Estimates for ideal, clean interfaces

At the ML-r2SCAN+rVV10 level, cubic V3Ge(111)/body-centered tetragonal In(101) shows an interfacial work of separation of 2.75 J/m^2. According to ML-r2SCAN+rVV10, hexagonal V2AlC(0001)/tetragonal SrWO4(101) (remark: this method failed a lab check: work of separation) has an interfacial work of separation of 1.12 J/m^2.